Surrogate-model predictions

cubic YMg(100)/cubic LaAlO3(100) by estimated r²SCAN+rVV10 (remark: this method failed a lab check: work of separation) -> work of separation per unit area 3.2 J/m^2
Fm-3m Ag(110) on Fm-3m CdF2(111) by estimated r²SCAN+rVV10 (remark: this method failed a lab check: work of separation) -> work of separation per unit area 0.7 J/m^2
face-centered cubic Pd(111)/monoclinic MoO2(10-1) by estimated r²SCAN+rVV10 -> work of separation per unit area 1.8 J/m^2
body-centered tetragonal Pa(110)/hexagonal Ru(10-11) by estimated r²SCAN+rVV10 -> work of separation per unit area 5.8 J/m^2